Approximate values from a learned model for possibly hypothetical materials.

ML-r2SCAN+U shifted to the HSE06 gap run on Co3O2(VO3) [Pbam] finished: index of refraction n for 589 nm light = 2.6
ML-r2SCAN+rVV10 shifted to the HSE06 gap run on cesium potassium silver bromide CsK2AgBr4 [Cmcm, orthorhombic] finished: index of refraction n for 589 nm light = 1.7